Rough figures, taken from calculations and perturbed at random

alpha-Al2O3, Si on Al's site next to a vacancy of Al / approximate HSE06 (remark: Si_Al–v_Al can rearrange into a lower defect; v_Al can rearrange into a lower defect) / binding energy for Si_Al(+1) + v_Al(-3) → Si_Al–v_Al(-2): 1.76 eV
Si (space group Fd-3m), N substituting Si and migrating via a Si vacancy [0], diamond-cubic, unpaired electrons: 1 / approximate r2SCAN (remark: The program warned of excitonic_instability at the lowest form or on the highest hop, so an electronic state may not be the lowest) / diffusion barrier (in all three dimensions): 3.08 eV
fluorite CaF2, Be_Ca bound to a nearest-neighbour Ca vacancy [-2] / approximate HSE06 / hopping barrier for long-range diffusion (in all three dimensions): 2.17 eV
B4 ZnO, Mg_Zn-V_Zn pair / approximate HSE06 / association energy for Mg_Zn(0) + v_Zn(0) → Mg_Zn–v_Zn(0): -0.44 eV
monoclinic ZrO2, complex of substitutional niobium on the zirconium sublattice and a Si_Zr substitution / approximate HSE06 / +2/+1 ionization level above the VBM: 0.83 eV
monoclinic HfO2 (space group P21/c), one C atom in place of a host O atom and W on the Hf sublattice on neighbouring sites / approximate HSE06 (remark: C_O–W_Hf can rearrange into a lower defect) / neutral-state association energy: 3.67 eV
bixbyite In2O3, Mg on In's site / approximate HSE06 / energy of the 0/-1 transition below the conduction band bottom: 1.83 eV
β-Si3N4, P substituting for Si and a vacancy on the Si sublattice side by side / approximate HSE06 (remark: the host may rearrange around P_Si–v_Si(+1); the host may rearrange around P_Si–v_Si(0); P_Si–v_Si can rearrange into a lower defect) / +1/0 level relative to the VBM: -0.05 eV
wurtzite AlN (space group P63mc), O on the N site paired with a Ti atom occupying an Al site / approximate HSE06 / binding energy of the 0 complex: 0.87 eV
BN, interstitial Ti atoms [+2], hexagonal, unpaired electrons: 2 / approximate HSE06 / migration barrier (within the (0 0 1) plane): 0.97 eV
bulk 2H-MoS2, P on S's site next to a vacancy of S / approximate HSE06 / defect-pair binding energy for P_S(-1) + v_S(0) → P_S–v_S(-1): 0.69 eV
Si2N2O (space group Cmc21), N on O's site next to O on N's site / approximate HSE06 / pair binding energy at total charge -2: 0.21 eV
wurtzite GaN (space group P63mc), Be on Ga's site next to a vacancy of Ga / approximate HSE06 (remark: Be_Ga–v_Ga(+1) can rearrange into a lower defect; the host may rearrange around Be_Ga–v_Ga(+1); Be_Ga–v_Ga(0) can rearrange into a lower defect; Be_Ga–v_Ga can rearrange into a lower defect) / +1/0 level, VBM-referenced: 0.32 eV
zinc-blende InP (space group F-43m), substitutional S on the P site as a nearest neighbour of a single P vacancy / approximate HSE06 (remark: the host may rearrange around S_P–v_P(0)) / binding energy (positive if they attract) (S_P(+1) + v_P(-1) → S_P–v_P(0)): 0.56 eV
HfSiO4 (space group I41/amd), Al_Si-V_O complex / approximate HSE06 / E(-2/-3) − E_VBM: 6.91 eV
zinc-blende GaAs, nearest-neighbor pair of a S_As substitution and indium replacing a gallium atom / approximate HSE06 / stabilization energy of the pair in In_Ga(0) + S_As(+1) → In_Ga–S_As(+1): 0.31 eV